CsLaSeTe (P63mc, hexagonal) by ML-r2SCAN+rVV10 -> cohesive energy 4.46 eV per atom
Ru4Sb4Y3 (C2/c, monoclinic) by ML-r2SCAN+rVV10 -> cohesive energy 5.33 eV per atom
Hf3O6Ta (Cmm2, orthorhombic) by ML-DFT-r2SCAN -> cohesive energy 7.62 eV per atom
AlLa3 (P4/mmm, tetragonal) by ML-DFT-r2SCAN -> cohesive energy 4.05 eV per atom
Y3HfIn2Te9 (R-3) by ML-DFT-r2SCAN -> cohesive energy 4.00 eV per atom
C12Na20O2 (P21) by ML-r2SCAN+rVV10 -> cohesive energy 3.62 eV per atom
Ba2ClHO (P3m1, trigonal) by ML-r2SCAN+rVV10 -> cohesive energy 4.51 eV per atom
Rb3WO3F3 (R3) by ML-DFT-r2SCAN -> cohesive energy 4.86 eV per atom